# Neural-network predictions

[ML-QSGW] RbW₂O₆ [C2/m]: estimated band gap = 2.3 eV
[ML-DD-RSH-CAM with spin-orbit coupling] GeSi₃O [P3]: estimated band gap = 1.3 eV
[ML-DFT-HSE06] Zn₃Sb₂As₄ [P4₃2₁2]: estimated band gap = 1.3 eV
[ML-DFT-HSE06] RaBaO₂ [I4/mcm]: estimated band gap = 2.9 eV
[ML-DFT-HSE06] SrCd2Sb2 [P-3m1]: estimated band gap = 0.7 eV
[ML-DFT-HSE06] K₂MgGeSe₄ [I4̄2m]: estimated band gap = 2.9 eV
[ML-DFT-HSE06] MgBeSi₂P₄ [I4̄]: estimated band gap = 1.9 eV
[ML-GW (G0W0 from r2SCAN)] As2S3 [C2/m]: estimated band gap = 1.6 eV
[ML-DFT-HSE06] Cs₄UPu₃S₈ [R3̄m]: estimated band gap = 0.5 eV
[ML-DFT-HSE06] AgZrO(NbO₄) [C2/c]: estimated band gap = 3.7 eV
[ML-DFT-HSE06] AgCd₂GaSe₄ [Cm]: estimated band gap = 0.6 eV
[ML-DFT-HSE06] Ca₂CuPt₂F₁₃ [P2₁]: estimated band gap = 2.2 eV